Estimates, from a fitted model

# ML-estimated forbidden gap [eV]; ML-estimated bulk modulus [GPa]; ML-estimated Young's modulus [GPa]; ML-estimated thermal conductivity λ [W/m·K]
MnS$_{0.7}$Se$_{0.3}$, 2.91 55 52 2.80
Sr$_{3}$Ta$_{0.9}$Sb$_{0.1}$As$_{3}$O, 1.24 45 64 1.42
BaCe$_{2}$Se$_{4}$, 1.89 54 70 1.01
La2MgTiSiO8, 3.74 130 170 1.94
Ba2YInO5, 3.77 100 118 2.21
InHSe, 1.87 18 25.5 1.99
ZnS$_{0.6}$O$_{0.4}$, 2.97 100 99 7.2
Ta$_{1.78}$Ir$_{0.22}$N$_{3.03}$O$_{0.12}$, 1.41 300 325 6.7
Sr3Gd3(Ni3O7)2, 1.72 130 171 5.5
La$_{2}$CoBO$_{6}$ (R$\bar{3}$, rhombohedral), 1.84 150 157 3.12
Cu$_{2}$ZnSn$_{0.74}$Ge$_{0.26}$S$_{4}$, 1.60 74 81 3.43
Rb$_{2}$Ge$_{2}$ZnS$_{6}$, 3.06 22 32.7 1.02
LiMgAsO4, 5.76 90 138 4.14
BaLu2HfAl2S9, 2.41 57 79 0.93
Cd$_{1.2}$Hg$_{2.8}$GeS$_{6}$Co$_{0.005}$, 2.04 41 45.6 0.62
K$_{3}$Mn$_{6}$Cd$_{3}$As$_{7}$, 0.81 36 53 3.02
Ru$_{0.4}$Cl$_{0.6}$S$_{1.9}$, 1.52 18 30.7 3.95
Zn$_{0.79}$Hg$_{0.21}$Se, 1.54 61 66 1.82
Al3AsSe3, 2.59 45 64 2.59
AgIn$_{0.96}$Ga$_{0.04}$Te$_{2}$, 1.01 35 38.7 1.49
V$_{2}$Mg$_{3}$S$_{8}$, 1.45 48 63 1.74
Co$_{0.6}$Be$_{1.4}$Te$_{3}$O$_{8}$ (C2/c, monoclinic), 3.36 44 70 1.78
Sb$_{2}$Se$_{0.37}$S$_{2.63}$, 1.49 29 40.0 1.01
Cu4Ag3BiW2S11, 1.61 38 42.0 0.87